A fitted model's guesses for possibly hypothetical materials (not calculations)

According to ML-DFT (r2SCAN), Si0.62Ta0.38O1.486N0.469 glass (remark: a learned potential made the glass) has a ΔE_form of -2.4 eV/atom.
At the ML-HSE06 with spin–orbit coupling level, GaSb/Al0.125In0.875As grown on In0.4375Ga0.5625As(001) (remark: this method failed a lab check) shows a valence-band edge of GaSb above that of In0.875Al0.125As of 0.8 eV.
At the ML-DFT (r2SCAN) level, the (001) surface of Na3P (space group Pmmn) shows a surface energy σ of 0.4 J/m².
According to ML-DFT (r2SCAN), orthorhombic CaBeO2 (space group P212121, No. 19) (remark: without LO-TO splitting) has a top zone-centre optical mode of 935 cm^-1.
At the ML-DFT (r2SCAN) level, Si0.93Al0.07O1.429N0.357 glass (remark: a learned potential made the glass) shows a ΔE_form of -2.5 eV/atom.
At the ML-DFT (r2SCAN) level, paired Co-on-Si and Si-on-Co antisites in tetragonal AcCoSi3 (space group I4mm, No. 107) (charge: 0) shows a formation energy of a close antisite pair of 1.4 eV.
According to ML-r2SCAN+rVV10, bilayer Ni2SbSe2 (remark: this method failed a lab check) has a W_sep of 0.49 J/m².
At the ML-DFT (r2SCAN) level, Ni2Si3P (space group Pn-3m) shows an estimated E_gap of 0.0 eV.
According to ML-r2SCAN+U, BrMnO3 (space group P63cm) has an E_f of -0.9 eV/atom.
According to ML-r2SCAN+rVV10, hexagonal Y6FeBi2 (space group P-62m, No. 189) has an intraband plasma frequency of 1.6 eV.
At the ML-r2SCAN+rVV10 level, 66.7La2O3-33.3ZrO2 glass (mol%) (remark: a learned potential made the glass) shows a density of 6.1 g/cc.
According to ML-hybrid DFT (HSE06), C on N's site in Ca3Ga2N4 (space group C2/c) (remark: further charges may be stable) has an acceptor ionization energy (0/−1) of 1.0 eV.
At the ML-DFT (r2SCAN) level, tetragonal LaCr4Rh6Se10 (space group P42/mnm, No. 136) shows an intraband plasma frequency of 1.5 eV.
According to ML-DFT (r2SCAN), amorphous Ta53Si25Y22 oxide (remark: a learned potential made the glass) has a ΔE_form of -3.1 eV/atom.
According to ML-r2SCAN+rVV10, Pb(111) on Mo-ended Mo3Si(110) (A15 structure) (remark: this method failed a lab check) has an ideal work of separation of 2.4 J/m².
According to an ML model of the study of a defect (r2SCAN, against HSE06's band edges), interstitial H (H_i) in tetragonal BeZnSi2P4 (space group I-4, No. 82) (remark: further charges may be stable) has a defect formation energy E_f (EF at midgap, most favorable chemical potentials) of 1.7 eV.
According to ML-DFT (r2SCAN), the tetragonal Pt6Cu2Zr (301) surface (space group P42/mnm, No. 136) has a hydrogen adsorption energy calculated with the r²SCAN functional of -0.7 eV.
At the ML-r2SCAN+rVV10 level, rhombohedral LiTi2VS4 (space group R3, No. 146) (absolute temperature 300 K) shows a κL (isotopically pure) of 8 W m-1 K-1.
According to ML-r2SCAN+rVV10, triclinic C22H30N4Te6 (space group P-1, No. 2) has an estimated E_gap of 0.7 eV.
At the ML-r2SCAN+rVV10 level, the (111) surface of CsFe2P4 (space group Fddd) shows a work function of 3.1 eV.
According to ML-RPBE, the tetragonal Ti2CrGa (113) surface (space group P4/mmm, No. 123) has a DFT-RPBE adsorption energy E_ads of C of 0.7 eV.
According to ML-DFT (r2SCAN), paired Ge-on-Zr and Zr-on-Ge antisites in orthorhombic ZrGe2 (zirconium digermanide) (space group Cmcm, No. 63) (charge: 0) has a formation energy of a close antisite pair of 3.4 eV.
According to ML-DFT (r2SCAN), tetragonal LaPd2Zn2 (space group I4/mmm, No. 139) has an E_f of -0.7 eV/atom.
At the ML-r2SCAN+rVV10 level, Y(0001) on BeO(10−10) (wurtzite structure) (remark: this method failed a lab check) shows an ideal work of separation of 1.1 J/m².
According to ML-r2SCAN+rVV10, the tetragonal Na2SrBiH (113) surface (space group P4/mmm, No. 123) has a surface energy σ of 0.6 J/m².
According to ML-r2SCAN+rVV10, the (12-2) surface of Ag2NbV2S6 (space group P-1) has a surface energy σ of 0.6 J/m².
According to ML-r2SCAN+rVV10, Nb3Al2C(110) deposited on Ba2SnO4(001) (remark: this method failed a lab check) has an ideal work of separation of 1.4 J/m².
At the ML-DFT (r2SCAN) level, trigonal ZrB4Ir11 (space group P3m1, No. 156) shows an E_f of -0.3 eV/atom.
At the ML-HSE06 with spin–orbit coupling level, MgS/Ga0.375Al0.625As grown on GaAs(001) (remark: this method failed a lab check) shows a conduction-band edge of Al0.625Ga0.375As above that of MgS of -0.1 eV.
According to ML-DFT (r2SCAN), monoclinic Ag2Al2GeS6 (space group C2/m, No. 12) (remark: without LO-TO splitting) has a top zone-centre optical mode of 427 cm^-1.
At the ML-hybrid DFT (HSE06) level, monoclinic RhAsO4 (space group P21/c, No. 14) shows an optical permittivity ε_opt of 5.3.
At the ML-DFT (r2SCAN) level, La5Al21B3 (space group R-3m) shows an E_f of -0.3 eV/atom.